Estimated by a model fitted to DFT

formula; case; theory; result
rutile (TiO₂); complex of carbon in an interstitial position and cobalt in an interstitial position; estimated hybrid DFT (HSE06); binding energy (positive if they attract) (C_i(-1) + Co_i(+1) → C_i–Co_i(0)) 0.57 eV
β-Si₃N₄; complex of phosphorus substituting for nitrogen and oxygen in an interstitial position; ML-estimated hybrid DFT (HSE06); binding energy (positive if they attract) (between neutral defects) 2.16 eV